These calculated values have been blurred a little, so none is exact

polar orthorhombic HfO2 [Pca21], Si on Hf's site next to Ta on Hf's site | approximate HSE06 (remark: some electrons of Si_Hf–Ta_Hf(-7) may be the host's own; Si_Hf–Ta_Hf(-7) may not be converged; some electrons of Ta_Hf(-5) may be the host's own; Ta_Hf(-5) may not be converged) | Fermi-level-dependent binding energy at the conduction band's bottom: -1.22 eV
α-Al2O3, nearest-neighbour pair of a single C atom replacing O and the C-on-Al substitution | approximate HSE06 (remark: the host may rearrange around C_Al–C_O(+4); a level of C_Al–C_O may be missing) | binding energy (positive if they attract) (C_Al(+1) + C_O(+3) → C_Al–C_O(+4)): 3.17 eV
4H-SiC, complex of N at a site normally held by C and Cl substituting for C at nearest-neighbour separation | approximate HSE06 | reaction energy gain for Cl_C(-1) + N_C(+1) + e⁻ → Cl_C–N_C(-1): 0.48 eV
α-GaN, substitutional Zn on the Ga sublattice beside Mn at a Ga site | approximate HSE06 | complex binding energy, Mn_Ga(-1) + Zn_Ga(-1) → Mn_Ga–Zn_Ga(-2): -0.59 eV